Calculated results with some random noise added

Q: What does approximate HSE06 give for an indium substitutional next to a selenium substitutional (In_Si–Se_Si) in diamond cubic Si?
A: The complex binding energy for Fermi level in the middle of the gap (energy cost of separating the pair) is 1.53 eV.

Q: What does approximate HSE06 give for Fe on Ga's site next to interstitial H in wurtzite GaN [P63mc]?
A: The complex binding energy for Fermi level in the middle of the gap (energy cost of separating the pair) is -0.06 eV.